Predictions of a model fitted to DFT for real and hypothetical materials:

When Fe3ZnAl2Ta4 [P6_3/mmc, no. 194] is calculated with ML-DFT (r2SCAN), the wavelength at the reflectance minimum is 491 nm.

We ran ML-DFT (r2SCAN) on Sn2Zn4RhLa2 [I4/mmm, no. 139] and found that its wavelength at the reflectance minimum is 532 nm.

When YAgZn [P-62m] is calculated with ML-DFT (r2SCAN), the wavelength at the reflectance minimum is 621 nm.

When IrLa11 [Immm, no. 71] is calculated with ML-DFT (r2SCAN), the wavelength at the reflectance minimum is 551 nm.